Calculated results with some random noise added

monoclinic HfO2, nearest-neighbour pair of Nb substituting for Hf and the In-on-Hf substitution | approximate HSE06 | complex binding energy, In_Hf(-1) + Nb_Hf(0) → In_Hf–Nb_Hf(-1) 0.43 eV